# Learned estimates of DFT results for real and hypothetical materials

Crystal	Space group	Theory	Remark	Highest-frequency Γ mode without LO–TO splitting [1/cm]
bismuth ferrite (BiFeO3)	P21/m	ML-r2SCANh	without LO-TO splitting	683
Mg6VO8	Fm-3m	ML-DFT-r2SCAN	without LO-TO splitting	652
AuHg2AlSe4	I-4	ML-r2SCAN+rVV10	without LO-TO splitting	350
Na4MgBr6	R-3c	ML-r2SCAN+rVV10	without LO-TO splitting	253
Li3Ho3Mg3Cd4S13	P-1	ML-DFT-r2SCAN	without LO-TO splitting	386
CaYMn2O6	Pmc21	ML-r2SCAN+U	without LO-TO splitting	632
LiSrAs	Pnma	ML-DFT-r2SCAN	without LO-TO splitting	357
Na6LiSc14As7S14	R3	ML-r2SCAN+rVV10	without LO-TO splitting	363